# Values estimated by a neural network for real and hypothetical materials (not calculations)

[ML-r2SCAN+rVV10] Ba3Bi2 (space group #122), (110) surface: surface formation energy = 0.59 J/m^2
[ML-r2SCAN+rVV10 with HSE06 band edges] Rh(100)/HfS2 monolayer (remark: this method failed a lab check): n-type Schottky barrier = 0.60 eV
[an ML model of the study of a defect (r2SCAN+rVV10, against HSE06's band edges, with one trapped carrier's self-interaction removed)] MgCd3Te4 (space group P-43m), Si on Te's site (remark: further charges may be stable): E_f(defect) at EF = (EV + EC)/2 for the most favorable chemical potentials = 2.54 eV
[ML-r2SCAN+rVV10] Cu2MgSiSe4 (space group #7), (010) surface: ionization potential = 5.24 eV
[ML-r2SCAN+rVV10] C2H5RbN3O4PS (space group #2), neutral hydrogen monovacancy, H-rich chemical potentials: energy of formation = 2.51 eV
[ML-r2SCAN+rVV10] Ti2NbBiMoS9 (space group #164) (remark: without LO-TO splitting): ω_max(Γ) = 411 cm^-1
[ML-r2SCAN] Au, Ge as a dilute alloying solute: solution energy referenced to the solute's elemental chemical potential = 0.65 eV
[ML-r2SCAN+rVV10] CaMnGa4Se8 (space group #160) (remark: without LO-TO splitting): ω_max(Γ) = 295 cm^-1